{"compound": "PdB₄", "space_group": "P6/mmm", "method": "ML-r2SCAN+rVV10", "formation energy [eV per atom]": 0.11}
{"compound": "Fe₂SiAuF₉", "space_group": "P1̄", "method": "ML-r2SCAN", "estimated band gap [eV]": 0.54}
{"compound": "amorphous Mg₀.₆₇Al₀.₃₃O₁.₁₆₅", "method": "an ML model of a learned potential", "density [g/cm³]": 2.91}
{"compound": "monolayer ZrSe₃/PtTe", "method": "ML-r2SCAN+rVV10 with HSE06 band edges", "remark": "this method failed a lab check", "electron barrier [eV]": 0.42}
{"compound": "amorphous As13Sb6Te63Se18", "method": "ML-r2SCAN+rVV10", "remark": "a learned potential made the glass", "density [g/cm³]": 5.46}
{"compound": "CaMgSe2", "space_group": "I-4", "method": "ML-r2SCAN", "remark": "without LO-TO splitting", "highest zone-center phonon [cm⁻¹]": 291}
{"compound": "Ti₄GeC₃ MAX phase", "method": "ML-r2SCAN", "estimated band gap [eV]": 0.00}
{"compound": "crystalline Lu on amorphous Al2O3", "method": "ML-r2SCAN", "remark": "a learned potential made the glass; this method failed a lab check", "effective work function [eV]": 3.32}
{"compound": "SmAsO₄", "space_group": "P2/c", "method": "ML-HSE06", "remark": "4f levels left out", "estimated band gap [eV]": 5.20}
{"compound": "BiS₂F₆", "space_group": "P1̄", "method": "ML-HSE06", "estimated band gap [eV]": 3.17}
{"compound": "InAs/GaAs on InAs(001)", "method": "ML-HSE06+SOC", "remark": "this method failed a lab check", "electron barrier from the first layer into the second [eV]": 0.20}
{"compound": "Y₂Au₂In(201) slab", "space_group": "P4/mbm", "method": "ML-r2SCAN", "work function [eV]": 3.53}
{"compound": "LiTlCdO3", "space_group": "P31c", "method": "ML-r2SCAN", "electron effective mass [electron masses]": 0.193}
{"compound": "amorphous Se₉₆Si₄", "method": "ML-r2SCAN", "remark": "a learned potential made the glass", "static dielectric constant": 7.8}
{"compound": "Sc₆P₃SeS₂", "space_group": "C2/m", "method": "ML-r2SCAN", "formation energy [eV per atom]": -1.93}
{"compound": "F-43m ScNiBi(110) on P63/mmc Pt2B(10-10)", "method": "ML-r2SCAN+rVV10", "remark": "this method failed a lab check", "work of separation [J/m²]": 2.88}